ML estimates:

compound & space group & method & in-plane electron effective mass m*ab [m₀] \\
\hline
Nd₁₄O₂₀Se & P3̄, no. 147 & ML-r2SCAN+U & 1.11 \\